Values estimated by a neural network for materials that may not exist

BePd on N-terminated diamond(001); ML-r²SCAN with HSE06 band edges (remark: this method failed a lab check); barrier height Φ_Bp 2.0 eV
Ir2Si/CdS(0001); ML-r²SCAN with HSE06 band edges (remark: this method failed a lab check); barrier height Φ_Bp 1.8 eV
Er5Si3/Si(111), with interfacial F; ML-r²SCAN with HSE06 band edges (remark: this method failed a lab check; 4f levels left out); barrier height Φ_Bp 0.8 eV
Mo on c-BN(110); ML-r²SCAN with HSE06 band edges (remark: this method failed a lab check); barrier height Φ_Bp 2.7 eV
Ru2Si/AlGaAs2(001); ML-r²SCAN with HSE06 band edges (remark: this method failed a lab check); barrier height Φ_Bp 0.8 eV
TaPd2/AlGaN2(0001); ML-r²SCAN with HSE06 band edges (remark: this method failed a lab check); barrier height Φ_Bp 2.8 eV
Nb3Au2/CdTe(001); ML-r²SCAN with HSE06 band edges (remark: this method failed a lab check); barrier height Φ_Bp 0.8 eV
Sr5Si3 on 6H-SiC(0001); ML-r²SCAN with HSE06 band edges (remark: this method failed a lab check); barrier height Φ_Bp 2.1 eV
TaSn2/diamond(001); ML-r²SCAN with HSE06 band edges (remark: this method failed a lab check); barrier height Φ_Bp 1.1 eV
ScCu2Ga on O-terminated diamond(001); ML-r²SCAN with HSE06 band edges (remark: this method failed a lab check); barrier height Φ_Bp 1.8 eV
TiH2/ZnTe(001); ML-r²SCAN with HSE06 band edges (remark: this method failed a lab check); barrier height Φ_Bp 0.9 eV
ZrC/Si(110), with interfacial B; ML-r²SCAN with HSE06 band edges (remark: this method failed a lab check); barrier height Φ_Bp 0.5 eV
Ti2Cu3/4H-SiC(000-1); ML-r²SCAN with HSE06 band edges (remark: this method failed a lab check); barrier height Φ_Bp 1.9 eV
Hf2Ga3/GaAs(110); ML-r²SCAN with HSE06 band edges (remark: this method failed a lab check); barrier height Φ_Bp 0.7 eV
LaGa2/AlSb(110); ML-r²SCAN with HSE06 band edges (remark: this method failed a lab check); barrier height Φ_Bp 0.7 eV
TiIr3/InP(001); ML-r²SCAN with HSE06 band edges (remark: this method failed a lab check); barrier height Φ_Bp 0.9 eV
Eu/β-Ga2O3(100); ML-r²SCAN with HSE06 band edges (remark: this method failed a lab check); barrier height Φ_Bp 4.2 eV
MoNi3/c-BN(110); ML-r²SCAN with HSE06 band edges (remark: this method failed a lab check); barrier height Φ_Bp 2.7 eV
IrSn/ZnTe(001); ML-r²SCAN with HSE06 band edges (remark: this method failed a lab check); barrier height Φ_Bp 0.7 eV
Mg2Cu on InAlP2(001); ML-r²SCAN with HSE06 band edges (remark: this method failed a lab check); barrier height Φ_Bp 1.3 eV
Ta2Ni/GaN(10-10); ML-r²SCAN with HSE06 band edges (remark: this method failed a lab check); barrier height Φ_Bp 2.4 eV
YGe on ZnO(000-1); ML-r²SCAN with HSE06 band edges (remark: this method failed a lab check); barrier height Φ_Bp 2.5 eV
CuAl/BP(001); ML-r²SCAN with HSE06 band edges (remark: this method failed a lab check); barrier height Φ_Bp 0.9 eV
LaPt5 on Si(001), with segregated Be; ML-r²SCAN with HSE06 band edges (remark: this method failed a lab check); barrier height Φ_Bp 0.4 eV
Ag3In/AlN(10-10); ML-r²SCAN with HSE06 band edges (remark: this method failed a lab check); barrier height Φ_Bp 2.7 eV
Ta3Au/Ge(111); ML-r²SCAN with HSE06 band edges (remark: this method failed a lab check); barrier height Φ_Bp 0.1 eV
Ti2AlC on diamond(111); ML-r²SCAN with HSE06 band edges (remark: this method failed a lab check); barrier height Φ_Bp 1.0 eV
ErAs on GaN(0001); ML-r²SCAN with HSE06 band edges (remark: this method failed a lab check; 4f levels left out); barrier height Φ_Bp 2.5 eV
MoIr3/InAs(001); ML-r²SCAN with HSE06 band edges (remark: this method failed a lab check); barrier height Φ_Bp 0.6 eV
TiCu/F-terminated diamond(111); ML-r²SCAN with HSE06 band edges (remark: this method failed a lab check); barrier height Φ_Bp 4.7 eV
Li/β-Ga2O3(100); ML-r²SCAN with HSE06 band edges (remark: this method failed a lab check); barrier height Φ_Bp 4.3 eV
Nb3Ga2 on GaN(0001); ML-r²SCAN with HSE06 band edges (remark: this method failed a lab check); barrier height Φ_Bp 2.5 eV